Crystal  Functional  Remark  ε_s
germanium-silicon-selenium glass (24 at.% Ge, 34 at.% Si and 42 at.% Se)  ML-r2SCAN  a learned potential made the glass  11.9
Hf17Te16.3O66.7 glass  ML-r2SCAN  a learned potential made the glass  17.1
silver-indium-magnesium-sulfur glass (31 at.% Ag, 15 at.% In, 8 at.% Mg and 46 at.% S)  ML-r2SCAN  a learned potential made the glass  15.1
Si31.4Li3.9O64.7 glass  ML-r2SCAN  a learned potential made the glass  4.31
amorphous In58Zn25Sn17 oxide  ML-r2SCAN  a learned potential made the glass  15.5
Si33Al3.1B3.1O31.6N29.2 glass  ML-r2SCAN  a learned potential made the glass  6.12
Zr17.1Al13.6Nb4.2O65.1 glass  ML-r2SCAN  a learned potential made the glass  18.0
arsenic-tellurium-selenium glass (26 at.% As, 54 at.% Te and 20 at.% Se)  ML-r2SCAN  a learned potential made the glass  24.1
Al21.3La19.7O54.3N4.7 glass  ML-r2SCAN  a learned potential made the glass  17.3
B17.6Y16.4Si7O47.2N11.8 glass  ML-r2SCAN  a learned potential made the glass  10.9
amorphous Al53Si47 oxynitride with 27% N  ML-r2SCAN  a learned potential made the glass  7.48
Zn23.5Si17.7O58.8 glass  ML-r2SCAN  a learned potential made the glass  8.1
gallium-silver-tellurium glass (40 at.% Ga, 39 at.% Ag and 21 at.% Te)  ML-r2SCAN  a learned potential made the glass  22.5
Si26.1Y8.7O65.2 glass  ML-r2SCAN  a learned potential made the glass  6.74
Nb22.8Ga8O69.1 glass  ML-r2SCAN  a learned potential made the glass  18.1
germanium-arsenic-tellurium glass (28 at.% Ge, 31 at.% As and 41 at.% Te)  ML-r2SCAN  a learned potential made the glass  21.4